Within ML-BEEF-vdW, on RPBE's structures, a (0001)-oriented surface of hexagonal IrNiNb in P6<sub>3</sub>/mmc, #194 is found to have an adsorption energy of N by BEEF-vdW of -0.62 eV. Within ML-hybrid DFT (HSE06), orthorhombic TlNaRb<sub>2</sub>Sb<sub>2</sub> in Ibam, #72 is found to have an estimated band gap of 0.65 eV. Within ML-DFT (r2SCAN), tetragonal VTaSi in P4/mbm, #127 is found to have a bulk modulus of 219 GPa. Within ML-r2SCAN with hybrid band edges, the interface between Tm<sub>0.6</sub>N<sub>0.4</sub>O<sub>1.5</sub> and InAlAs<sub>2</sub> (remark: a learned potential made the glass; this method failed a lab check; 4f levels left out) is found to have an electron barrier of 1.29 eV. monoclinic C<sub>6</sub>H<sub>4</sub>KNO<sub>3</sub> in P2<sub>1</sub>/c, #14 was studied in ML-DFT (r2SCAN), where its shear modulus equals 7.1 GPa. Within an ML model of a learned potential, a-(SrO)<sub>0.56</sub>(TiO<sub>2</sub>)<sub>0.22</sub>(SiO<sub>2</sub>)<sub>0.22</sub> is found to have a density of 4.01 g/cm³. Within ML-r2SCAN+rVV10, triclinic Al<sub>2</sub>H<sub>26</sub>C<sub>24</sub>S<sub>2</sub>N<sub>6</sub>O<sub>3</sub> in P-1, #2 is found to have a hole mass of 9.7 m_e. Within ML-r2SCAN+rVV10 with HSE06 band edges, a CsHgF<sub>3</sub>(100)/tetragonal PbTiO<sub>3</sub>(100) heterostructure is found to have a valence offset (film less substrate) of -1.17 eV. Within ML-r2SCAN+rVV10, orthorhombic CdLi<sub>2</sub>I<sub>4</sub> in Cmmm, #65 is found to have a shear modulus of 10.9 GPa. A (010)-oriented surface of orthorhombic InGaMo in Fdd2, #43 was studied in ML-DFT (r2SCAN), where its work function equals 4.20 eV. Within ML-r2SCAN+rVV10, a-Ge<sub>24</sub>Si<sub>9</sub>Se<sub>24</sub>S<sub>43</sub> (remark: a learned potential made the glass) is found to have a density of 2.99 g/cm³. P63mc BeO(10-10) on P-4m2 AlInP2(001) [zincblende (100)], fit 3 was studied in ML-r2SCAN+rVV10 with HSE06 band edges, where its valence offset (film less substrate) equals -3.74 eV.